Machine-learning estimates, not calculations

formula  theory  remark  W_sep [J m-2]
B2 TbMg(100) grown on monoclinic Ta2Te3(20-1)  ML-r²SCAN+rVV10  -  1.88
cubic Laves phase PrPt2(110) grown on WC-type MoP(0001)  ML-r²SCAN+rVV10  -  3.76
cubic FeRh(110) grown on cubic InAs(110)  ML-r²SCAN+rVV10  this method failed a lab check: work of separation  2.01
C49 ZrSi2(010) grown on cubic LuMg(111)  ML-r²SCAN+rVV10  -  3.23
hexagonal Ti(0001) grown on rhombohedral Sr2NBr(10-14)  ML-r²SCAN+rVV10  this method failed a lab check: work of separation  1.49
TaN(10-10) (P-6m2) grown on orthorhombic BaAg2(011)  ML-r²SCAN+rVV10  -  1.33
cubic TaN(100) grown on tetragonal CuAu(110)  ML-r²SCAN+rVV10  -  2.31
hexagonal Sc5Si3(0001) grown on trigonal Ti2O(0001)  ML-r²SCAN+rVV10  -  3.7
rhombohedral Sb(0001) grown on cubic LiZn(111)  ML-r²SCAN+rVV10  -  1.03
B2 VTc(100) grown on tetragonal Nb4N5(001)  ML-r²SCAN+rVV10  -  5.42
CsCl-type ThTe(110) grown on rhombohedral LaCuO3(10-14)  ML-r²SCAN+rVV10  -  5.88
monoclinic SrSiO3(11-1) grown on chalcopyrite CaGeN2(100)  ML-r²SCAN+rVV10  -  1.28
orthorhombic W2C(111) grown on cubic Nb3Al2C(100)  ML-r²SCAN+rVV10  -  5.21
Pm-3n V3Ge(100) on R-3m LiRhO2(10-14)  ML-r²SCAN+rVV10  this method failed a lab check: work of separation  3.3
Fd-3m ZrMo2(110) on R-3 ZnSnF6(01-12)  ML-r²SCAN+rVV10  this method failed a lab check: work of separation  3
Pu2C3-type Y2C3(100) grown on trigonal SrZn2P2(10-11)  ML-r²SCAN+rVV10  this method failed a lab check: work of separation  1.36